Estimated by a model fitted to DFT

formula; symmetry; system; functional; remark; result
4H-silicon carbide; P6₃mc; sulfur replacing carbon complexed with chlorine replacing carbon; ML-estimated HSE; shallow levels aren't counted; (0/-1) charge transition level above the VBM 3.02 eV
monoclinic hafnium oxide; P2₁/c; tin replacing hafnium complexed with sodium replacing hafnium; ML-predicted HSE; shallow levels aren't counted; (-1/-3) charge transition level above the VBM 1.73 eV
silicon-I; -; germanium substitutional complexed with an iron substitutional; surrogate HSE; shallow levels aren't counted; (+1/0) charge transition level above the VBM 0.36 eV
cubic boron arsenide; -; lithium at an interstitial site complexed with fluorine replacing arsenic; ML-predicted HSE; shallow levels aren't counted; (+1/0) charge transition level above the VBM 0.75 eV
β-silicon nitride; P6₃/m; beryllium replacing silicon complexed with aluminum replacing silicon; estimated HSE; -; E_bind (positive if bound) for (Al_{Si}-Be_{Si}) (q = -2) formed from Al_{Si} (q = -1) + Be_{Si} (q = -1) -0.28 eV
zincite (zinc oxide); -; zinc interstitial complexed with a zinc interstitial; ML-estimated HSE; shallow levels aren't counted; (+4/+2) charge transition level below the CBM 0.54 eV
baddeleyite (zirconia); -; tantalum replacing zirconium complexed with tin replacing zirconium; ML-HSE; -; E_bind (positive if bound) for (Sn_{Zr}-Ta_{Zr}) (q = +1) formed from Sn_{Zr} (q = 0) + Ta_{Zr} (q = +1) 0.09 eV
boron nitride (BN); F4̄3m; titanium replacing boron complexed with lanthanum replacing boron; estimated HSE; shallow levels aren't counted; (0/-1) charge transition level above the VBM 4.97 eV
α-gallium nitride; -; nitrogen interstitial complexed with hafnium replacing gallium; estimated HSE; -; E_bind (positive if bound) for n-type limit, E_F = E_c 1.47 eV
cuprite (cuprous oxide); -; carbon at an interstitial site complexed with lanthanum replacing copper; ML-estimated HSE; -; E_bind (positive if bound) for neutral defects 2.49 eV
cubic Sc2O3; Ia-3; Ge on Sc's site next to Sb on Sc's site; surrogate HSE; shallow levels aren't counted; (+1/-1) charge transition level above the VBM 3.96 eV
fluorite-type calcium fluoride; -; Va_{F}-mediated S_{F} diffusion, +2 charge state; ML-predicted r²SCAN; -; migration barrier 1.71 eV
beta-gallium oxide; -; iron at an interstitial site complexed with cobalt at an interstitial site; surrogate HSE; shallow levels aren't counted; (+4/+3) charge transition level above the VBM 1.48 eV
low quartz (silica); -; fluorine at an interstitial site complexed with yttrium replacing silicon; ML-HSE; -; E_bind (positive if bound) for E_F = E_v + E_g/2 -0.19 eV
cubic Y2O3; Ia-3; Ti on Y's site next to Zn on Y's site; ML-HSE; shallow levels aren't counted; (+2/+1) charge transition level above the VBM 0.7 eV
zinc blende indium phosphide; -; oxygen at an interstitial site complexed with silicon replacing phosphorus; estimated HSE; -; E_bind (positive if bound) for (Si_{P}-Oᵢ) (q = +2) formed from Si_{P} (q = -1) + Oᵢ (q = 0) + 3 h⁺ 0.6 eV